Rough figures, taken from calculations and perturbed at random

When the C_O–H_i pair in baddeleyite (zirconia) is calculated with approximate HSE06, the binding energy (positive if they attract) (between neutral defects) is 3.46 eV.
We ran approximate HSE06 on the N_i–N_i pair in monoclinic hafnium oxide in P2_1/c (remark: N_i can rearrange into a lower defect) and found that its binding energy (positive if they attract) (N_i(0) + N_i(0) → N_i–N_i(0)) is 3.02 eV.
When Li migration by the interstitial mechanism in Al2O3 in R-3c (corundum, charge +1) is calculated with approximate HSE06, the migration barrier (within the (0 0 1) plane) is 2.34 eV.
We ran approximate HSE06 on the Mg_Si–P_Si pair in 4H-silicon carbide in P6_3mc and found that its binding energy (positive if they attract) (Mg_Si(-2) + P_Si(+1) → Mg_Si–P_Si(-1)) is 0.87 eV.